Surrogate-model predictions

estimated HSE06 run on zinc-blende AlAs, Ag on Al's site next to Ge on Al's site finished: binding energy of the complex formed via Ag_Al(-1) + Ge_Al(+1) → Ag_Al–Ge_Al(0) = 0.43 eV
estimated HSE06 run on wurtzite ZnO, nearest-neighbor pair of a F atom at an interstitial site and an Ag_Zn substitution finished: binding energy (positive if they attract) (Ag_Zn(0) + F_i(+1) → Ag_Zn–F_i(+1)) = 0.51 eV
surrogate HSE06 run on α-Al2O3, Be substituting for Al and the O_i defect on neighbouring sites finished: binding energy (positive if they attract) (Be_Al(-1) + O_i(0) → Be_Al–O_i(-1)) = 0.65 eV
ML-predicted HSE06 run on fluorite CaF2, complex of an interstitial Cl atom and one F atom in place of a host Ca atom at nearest-neighbour separation finished: charge-conserving binding energy for F_Ca(-1) + Cl_i(0) → F_Ca–Cl_i(-1) = 2.19 eV
ML-HSE06 run on monoclinic HfO2, nearest-neighbor pair of a fluorine atom occupying an oxygen site and an arsenic atom occupying a hafnium site finished: binding energy in the neutral charge state = 3.04 eV
surrogate HSE06 run on α-quartz SiO2, substitutional Lu on the Si sublattice paired with N in place of one O atom finished: Fermi-level-dependent binding energy at the valence band's top = 3.38 eV
estimated HSE06 run on tungstenite (WS2) (P63/mmc), complex of aluminum in place of one tungsten atom and strontium substituting for tungsten finished: pair binding energy at total charge 0 = 1.33 eV
ML-estimated HSE06 run on wurtzite GaN, single Be atom replacing Ga directly beside an interstitial Fe atom finished: binding energy (positive if they attract) (Be_Ga(0) + Fe_i(+2) → Be_Ga–Fe_i(+2)) = 2.07 eV
surrogate HSE06 run on zinc-blende ZnSe, As_Zn-Be_Zn complex finished: complex binding energy, As_Zn(0) + Be_Zn(0) → As_Zn–Be_Zn(0) = 0.17 eV
ML-estimated HSE06 run on wurtzite AlN (P63mc), Fe_Al-H_i pair finished: neutral binding energy = 2.35 eV
surrogate HSE06 run on bixbyite Sc2O3, single O vacancy adjacent to a single Fe interstitial finished: binding energy with the Fermi level at the conduction band's bottom = 1.13 eV
ML-HSE06 run on sinoite (Si2N2O), V_O-Fe_i complex finished: binding energy evaluated at mid-gap = 1.22 eV
surrogate HSE06 run on 4H-SiC, B in place of one C atom paired with O on the Si site finished: binding energy of the complex formed via B_C(-1) + O_Si(+2) → B_C–O_Si(+1) = 2.93 eV
estimated HSE06 run on bixbyite In2O3, complex of S at a site normally held by O and H at an interstitial site at nearest-neighbour separation finished: binding energy in the neutral charge state = 0.15 eV
surrogate HSE06 run on monoclinic ZrO2 (P21/c), nearest-neighbour configuration of a single Ge atom replacing Zr and the Sn-on-Zr substitution finished: reaction energy gain for Ge_Zr(+1) + Sn_Zr(0) → Ge_Zr–Sn_Zr(+1) = 0.24 eV
ML-estimated HSE06 run on zircon (ZrSiO4), H interstitial next to a Na interstitial finished: binding energy (positive if they attract) (H_i(+1) + Na_i(+1) → H_i–Na_i(+2)) = -0.2 eV
surrogate HSE06 run on α-quartz GeO2, nearest-neighbour pair of substitutional Cl on the O site and C occupying one Ge site finished: charge-conserving binding energy for C_Ge(0) + Cl_O(0) + e⁻ → C_Ge–Cl_O(-1) = 1.47 eV
ML-HSE06 run on hexagonal La2O3, Fe_i-Na_i pair finished: binding energy for Fe_i(0) + Na_i(+1) → Fe_i–Na_i(+1) = 0.2 eV
ML-HSE06 run on zinc-blende GaAs, Ga on As's site next to Re on Ga's site finished: pair binding energy for a Fermi level at the conduction band's bottom = 0.65 eV
ML-estimated HSE06 run on silicon, interstitial Cl next to interstitial Cu finished: binding energy of the pair in charge state +2 = -0.06 eV
surrogate HSE06 run on zinc-blende SiGe (F-43m), K interstitial beside an extra, interstitial C atom, an ordered alloy finished: binding energy evaluated at the valence band's top = 0.43 eV
ML-HSE06 run on monoclinic Ga2O3, Hf_Ga-Na_Ga complex finished: binding energy (positive if they attract) (Hf_Ga(+1) + Na_Ga(-2) → Hf_Ga–Na_Ga(-1)) = 1.02 eV
ML-HSE06 run on zinc-blende GaP, nearest-neighbour pair of Ca substituting for Ga and Se occupying one P site finished: energy gain upon Ca_Ga(-1) + Se_P(+1) → Ca_Ga–Se_P(0) = 0.63 eV
estimated HSE06 run on zinc-blende InP (F-43m), Cr_i-O_i complex finished: binding energy (positive if they attract) (Cr_i(+2) + O_i(0) → Cr_i–O_i(+2)) = 0.44 eV